Crystal; Space group; Theory; Result
monoclinic Co5 Ni4 O18 Te3; C2/c; ML-r2SCAN+U; average electron effective mass 0.43 m_e
monoclinic Mn1 O7 P2; C2/c; ML-r2SCAN+U and HSE06; εs 7.6